ML estimates for possibly hypothetical materials (not simulated directly).

With ML-r2SCAN+U+rVV10, we obtain for MnHfCl₆ (R3̄, rhombohedral) a net moment of 0.000 μB per atom.
Calculations on Te₆CrH₂ (P6̄2m, hexagonal) with ML-DFT-r2SCAN yield a net moment of 0.001 μB per atom.
With ML-DFT-r2SCAN, we obtain for Ni₃GeS₄ (Pmn2₁, orthorhombic) a net moment of 0.001 μB per atom.
Calculations on La₂Ti₂SiO₉ (C2/m, monoclinic) with ML-optB86b-vdW yield a net moment of 0.000 μB per atom.